Estimated by a model fitted to DFT

polar orthorhombic HfO2, Se on O's site next to Sr on Hf's site by surrogate HSE06 (remark: shallow levels aren't counted) => location of ε(+2/0) above the valence band edge 1.72 eV